Task: estimate the ML-r2SCAN+rVV10 result for SnAs2O3S3 [R3, no. 146].
Answer: highest longitudinal-optic mode frequency at the Brillouin zone centre 806 cm-1

Task: estimate the ML-r2SCAN result for Sr2Mn2OS2F2 [I4/mmm, no. 139].
Answer: highest longitudinal-optic mode frequency at the Brillouin zone centre 519 cm-1